Surrogate-model predictions

{"compound": "P21/c MoO2(010) on Cmcm CaAg(010)", "method": "surrogate r2SCAN+rVV10", "interface separation energy [J m⁻²]": 2.1}